In place of calculations or measurements, all entries below give a machine-learned model's estimate of what the named method would yield. Some random noise has been added.

Estimated binding energy E_b for neutral defects (positive means attraction) for interstitial silver paired with interstitial sodium in ceria (CeO2) (estimated HSE06): 0.5 eV.
For reference, the estimated HSE06 pair binding energy (energy released on pairing) for neutral defects for a Si vacancy paired with substitutional Pt on the Si site in zinc blende SiC is 1.41 eV.
Q: What is the estimated HSE06 E_bind (neutral defects, positive = bound) for a pair made of the Li interstitial and the Pt interstitial in wurtzite ZnO? A: 1.5 eV.
Applied to the antimony-hydrogen pair (Sb_O–H_O) in cubic yttria, estimated HSE06 gives the E_b (energy released on pairing) for neutral defects as 1.3 eV.
Within estimated HSE06, the binding energy (positive if they attract) (between neutral defects) for a vanadium interstitial defect adjacent to a Mo-for-Zr substitution in monoclinic zirconia comes to 4.0 eV.
In this work, the binding energy (positive if they attract) (between neutral defects) for Re on Mo's site next to interstitial Zr in 2H-MoS2 (P63/mmc) at the estimated HSE06 level is 0.63 eV.
Note that the estimated HSE06 binding energy E_b (neutral pair from neutral constituents, positive = bound) for a pair made of cobalt in an interstitial position and a bromine dopant on an oxygen site in B1 magnesia is about 0.99 eV.
Note that the estimated HSE06 association energy (neutral pair from neutral constituents, energy released on pairing) for a missing Hf atom paired with a substitutional Br impurity at the O site in zircon-type HfSiO<sub>4</sub> is about 9.0 eV.
With estimated HSE06, the E_bind (neutral pair from neutral constituents, isolated defects minus complex) for W on Ga's site next to interstitial Pd in zinc-blende GaP (F-43m) is 0.89 eV.
For the Ga–Cr complex (Ga_W–Cr_i) in 2H-WSe2 (P63/mmc), estimated HSE06 gives the binding energy (positive if bound) for neutral defects as about 2.85 eV.
